1. Li3SiS (R-3m): ML-r2SCAN optical permittivity ε_opt 6.08
2. Sm9YGa2O18 (P1), samarium interstitial migration, ion charge: 3, path: the easiest: ML-HSE06 on a learned potential's paths migration energy 1.36 eV
3. a-Al-Ti-Zr-Hf-O (cation ratio Al:Ti:Zr:Hf = 45:25:19:11): ML-r2SCAN (remark: a learned potential made the glass) low-frequency dielectric constant 16.9
4. MgCuAs (F-43m), (331)-oriented surface: ML-r2SCAN electron work function 3.64 eV
5. Li4PtTiO6 (Cmc2_1), (110)-oriented surface, from the bulk band edges: ML-r2SCAN ionisation energy 4.97 eV
6. Ba2TaN3 (C2/c), (20-1) surface, from the bulk band edges: ML-HSE06 ionisation energy 3.28 eV
7. Ba2Ca2Sr3As3F5 (P4/nmm), (107)-oriented surface: ML-r2SCAN ionisation energy 2.74 eV
8. a-(Sr0.89Mg0.11)O: ML-r2SCAN+rVV10 (remark: a learned potential made the glass) formation energy -2.85 eV per atom